None of the values below was calculated or measured; each is a machine-learned estimate of what the named method would yield. Some random noise has been added.

The segregation energy (dopant energy at the best interface site minus that inside the semiconductor) that ML-r2SCAN assigns to the BaGe6/Si(110) interface with a single Ta interstitial (remark: an idealized interface) is -1.2 eV.
The table lists the ML-r2SCAN energy of segregation (dopant at the optimal interface site minus dopant in the semiconductor) for the Ru_i defect at the boundary between Si(001) and a film of Ga (remark: an idealized interface) as about -1.32 eV.
If ML-r2SCAN is used for the Tl (hcp)/Si(001) interface with an interstitial Cu atom (remark: an idealized interface), the resulting bulk-to-interface transfer energy (dopant energy at the best interface site minus that in the semiconductor) is -1.3 eV.
In ML-r2SCAN, the segregation energy per atom (most stable interface position minus a position inside the semiconductor) associated with the B-on-Si substitution sitting between the LaZn film and the Si(001) surface (remark: an idealized interface) is -0.8 eV.
Evaluating the interface segregation energy (referenced to the dopant inside the semiconductor, negative if the best interface site attracts it) for In on a host lattice site where Gd3Si5 meets SiGe(110) (remark: an idealized interface) with ML-r2SCAN gives -1.1 eV.
Going by ML-r2SCAN, the energy of segregation (dopant at the optimal interface site minus dopant in the semiconductor) for substitutional Te at the plane of contact between Ti3Sb and Si(001) (remark: an idealized interface) should be -1.5 eV.
For a system consisting of substitutional As on the Ge site at the interface of Ge(110) with an overlayer of WSi2 (remark: an idealized interface), the ML-r2SCAN bulk-to-interface transfer energy (dopant energy at the best interface site minus that in the semiconductor) is about -1.4 eV.
When Zn on the Si sublattice at the interface that Si(110) forms with VSi2 (CrSi2 type) (remark: an idealized interface) is treated with ML-r2SCAN, the dopant segregation energy (best interface site relative to the semiconductor interior, negative if the interface is preferred) is -1.3 eV.
Based on ML-r2SCAN, the segregation energy (negative when the best interface site is more stable than a site inside the semiconductor) for the Cl_i defect at the Si(111) face beneath a layer of YPb2 (remark: an idealized interface) is estimated at -5.7 eV.
The short answer is that the ML-r2SCAN bulk-to-interface transfer energy (dopant energy at the best interface site minus that in the semiconductor) for substitutional Sn on the Si site sitting between the CrGe film and the Si(111) surface (remark: an idealized interface) is -0.3 eV.
For an interstitial Co atom at the plane of contact between CaGe2 and Si(111) (remark: an idealized interface), ML-r2SCAN gives the best-site segregation energy (interface minus semiconductor interior) as -1.14 eV.
Using ML-r2SCAN, we find that the bulk-to-interface segregation energy for Al on a host lattice site at the interface of Ge(110) with an overlayer of RhTe2 (remark: an idealized interface) is about -0.3 eV.
Within ML-r2SCAN, the best-site segregation energy (interface minus semiconductor interior) for an interface between WB and Si(110) containing the N_i defect (remark: an idealized interface) comes to -0.94 eV.
With exchange and correlation described by ML-r2SCAN, the dopant segregation energy (best interface site relative to the semiconductor interior, negative if the interface is preferred) for interstitial Ta placed at the WSi2-on-SiGe(001) interface (remark: an idealized interface) is -2.9 eV.
Using ML-r2SCAN, we find that the segregation energy (energy change on moving the dopant from inside the semiconductor to its most stable interface site) for Ga on a host lattice site at the plane of contact between Be and Ge(110) (remark: an idealized interface) is -0.44 eV.
Evaluating the segregation energy for In occupying one Si site sitting between the IrO2 film and the Si(111) surface (remark: an idealized interface) with ML-r2SCAN gives -2.2 eV.
